Machine-learning estimates, not calculations

| compound | method | remark | result |
|---|---|---|---|
| Cr5B3(101)/Cu2ZnGeSe4(001) | ML-r²SCAN+rVV10 | this method failed a lab check: work of separation | ideal work of separation (W_sep) 2.67 J m-2 |
| YH2(111)/Co2Al9(101) | ML-r²SCAN+rVV10 | - | ideal work of separation (W_sep) 1.87 J m-2 |
| TaN(10-10) [P-62m]/Ti2GaN(0001) | ML-r²SCAN+rVV10 | - | ideal work of separation (W_sep) 6.08 J m-2 |
| P6/mmm LaCu2(0001) on Fm-3m HfO2(111) | ML-r²SCAN+rVV10 | this method failed a lab check: work of separation | ideal work of separation (W_sep) 1.17 J m-2 |
| TmMg(110)/Sr2Si(100) | ML-r²SCAN+rVV10 | this method failed a lab check: work of separation | ideal work of separation (W_sep) 1.15 J m-2 |
| LiPb(10-11)/Sc4C3(110) | ML-r²SCAN+rVV10 | this method failed a lab check: work of separation | ideal work of separation (W_sep) 1.87 J m-2 |
| Pt(111)/RbO(011) | ML-r²SCAN+rVV10 | this method failed a lab check: work of separation | ideal work of separation (W_sep) 0.76 J m-2 |
| LaBi(100)/Ca2SnO4(101) | ML-r²SCAN+rVV10 | this method failed a lab check: work of separation | ideal work of separation (W_sep) 0.94 J m-2 |
| Im-3m W(110) on I4/mcm TlInSe2(100) | ML-r²SCAN+rVV10 | this method failed a lab check: work of separation | ideal work of separation (W_sep) 1.85 J m-2 |
| YRh2(110)/TaSb2(001) | ML-r²SCAN+rVV10 | - | ideal work of separation (W_sep) 3.69 J m-2 |
| Ti3AlN(100)/TiIr3(100) | ML-r²SCAN+rVV10 | - | ideal work of separation (W_sep) 5.07 J m-2 |
| NbIr3(111)/Dy(0001) | ML-r²SCAN+rVV10 | - | ideal work of separation (W_sep) 4.24 J m-2 |
| Ta(100)/TbMg(111) | ML-r²SCAN+rVV10 | - | ideal work of separation (W_sep) 2.63 J m-2 |
| cubic ZnS(100)/AlP(110) | ML-r²SCAN+rVV10 | - | ideal work of separation (W_sep) 1.3 J m-2 |
| Pm-3m ZrRu(100) on P4/mmm TaRu(111) | ML-r²SCAN+rVV10 | - | ideal work of separation (W_sep) 5.47 J m-2 |
| Pt2Si(101)/ScTe(10-10) | ML-r²SCAN+rVV10 | - | ideal work of separation (W_sep) 1.36 J m-2 |
| Pbam Y4C5(100) on F-43m GaAs(110) | ML-r²SCAN+rVV10 | this method failed a lab check: work of separation | ideal work of separation (W_sep) 1.14 J m-2 |
| CuAl2(211)/ZnTe(110) | ML-r²SCAN+rVV10 | this method failed a lab check: work of separation | ideal work of separation (W_sep) 0.74 J m-2 |
| Ce(111) on W2C(101) (ζ-Fe2N structure) | ML-r²SCAN+rVV10 | this method has passed no lab check, and failed one on pairs that react | separation work 3.98 J m-2 |
| I4/mcm Ir3Si(110) on R-3 SbI3(01-12) | ML-r²SCAN+rVV10 | this method failed a lab check: work of separation | ideal work of separation (W_sep) 2.21 J m-2 |
| TaIrTe4(001)/Pt2Si(112) | ML-r²SCAN+rVV10 | - | ideal work of separation (W_sep) 0.92 J m-2 |
| Mo(111)/InS(010) | ML-r²SCAN+rVV10 | this method failed a lab check: work of separation | ideal work of separation (W_sep) 2.96 J m-2 |
| Cmcm HfGe2(010) on I-42m Ag2ZnSnS4(103) | ML-r²SCAN+rVV10 | this method failed a lab check: work of separation | ideal work of separation (W_sep) 1.9 J m-2 |
| Ba3TiS5(001)/LaOBr(001) | ML-r²SCAN+rVV10 | - | ideal work of separation (W_sep) 0.46 J m-2 |
| Ti2O3(11-20)/Hf2S(0001) | ML-r²SCAN+rVV10 | - | ideal work of separation (W_sep) 2.91 J m-2 |
| Th(110)/Tc(0001) | ML-r²SCAN+rVV10 | - | ideal work of separation (W_sep) 3.69 J m-2 |
| cubic La(100)/MgSc2S4(110) | ML-r²SCAN+rVV10 | this method failed a lab check: work of separation | ideal work of separation (W_sep) 1.73 J m-2 |
| I4/mmm Mn2Au(103) on P-3m1 HfSe2(0001) | ML-r²SCAN+rVV10 | this method failed a lab check: work of separation | ideal work of separation (W_sep) 0.8 J m-2 |
| TiTe2(0001)/Ca3SiO(100) | ML-r²SCAN+rVV10 | this method failed a lab check: work of separation | ideal work of separation (W_sep) 1.09 J m-2 |
| PbTi3O7(001)/YNbO4(22-1) | ML-r²SCAN+rVV10 | - | ideal work of separation (W_sep) 1.17 J m-2 |
| P63/mmc Sr(0001) on P63mc ZnO(0001)A | ML-r²SCAN+rVV10 | this method failed a lab check: work of separation | ideal work of separation (W_sep) 3.09 J m-2 |
| I-43d Sc4C3(100) on I-42d SiO2(001) | ML-r²SCAN+rVV10 | - | ideal work of separation (W_sep) 3.23 J m-2 |